Neural-network predictions (not first-principles results).

[ML-r2SCAN+rVV10] amorphous W80As20 oxide (remark: a learned potential made the glass): density = 5.17 g/cm³
[ML-r2SCAN meta-GGA] monoclinic Ba₁₅MgSn₈O₃₂ (Cm): static permittivity = 19.6
[ML-BEEF-vdW, on RPBE's structures] rhombohedral Ta₃Se₄(10-11) (R-3): adsorption energy of O by BEEF-vdW = -1.43 eV
[ML-r2SCAN meta-GGA] rhombohedral MnSe (R3m): static permittivity = 10.2
[ML-r2SCAN+rVV10] hexagonal HfFeRu₂(10-11) (P-62c): work function = 4.16 eV
[ML-r2SCAN+rVV10 with HSE06 band edges] hexagonal Be(10-10)/tetragonal BaAu₂O₄(110) contact (remark: this method failed a lab check): electron barrier = 1.12 eV
[ML-r2SCAN+U] monoclinic RbSi₃O₇ (C2/m): bulk modulus = 49.0 GPa
[ML-r2SCAN meta-GGA] monoclinic Y₂MgRhSe₆ (P2₁/c): bulk modulus = 70 GPa
[ML-r2SCAN+rVV10] hexagonal Cu₆SnTe₄S₄ (P6₃/mmc): energy of formation = -0.14 eV/atom
[ML-r2SCAN+rVV10] Fe(110)/ZrO2-terminated cubic perovskite-type BaZrO₃(001) interface (remark: this method failed a lab check): work of separation = 1.54 J/m²
[ML-HSE06+D3] Ag2MnV2O7 (P-421m): predicted band gap = 3.17 eV
[ML-r2SCAN+rVV10] monoclinic NaPS₂ (P2/c): bulk modulus = 21.5 GPa